At the ML-r2SCAN level, Mg14AgGa(110) [#38] shows a γ_surf of 0.70 J/m². At the ML-HSE06 level, CaLa2HfO6 [#148] shows a predicted bandgap of 6.17 eV. According to ML-r2SCAN, Ba2Mg2AlGe4B [#127] has a Drude plasma energy ħΩ_p of 3.03 eV. At the ML-r2SCAN level, a-SiO2/(Rb,Ta)O_x/a-HfO2 (Rb:Ta = 50:50 in the interlayer) (remark: a learned potential made the glass; this method failed a lab check; the HfO2 is largely crystalline) shows a threshold voltage shift of -1.183 V. At the ML-r2SCAN level, Cs3NaZn2F8 [#164] shows an effective mass of holes of 14.9 m_0. According to ML-r²SCAN+rVV10 with HSE06 band edges, PbO (001) with a Pd (001) overlayer has an n-type Schottky barrier height of 0.94 eV. At the ML-r²SCAN+rVV10 with HSE06 band edges level, single-layer HfSe2 contacted by Co (10-10) (remark: this method failed a lab check) shows an n-type Schottky barrier height of 0.21 eV. At the ML-r²SCAN+rVV10 with HSE06 band edges level, Mo vacancy in W2MoSe6 [P-6m2] (in the growth that favours it most) (remark: further charges may be stable) shows a defect formation enthalpy with the Fermi energy at midgap of 3.35 eV.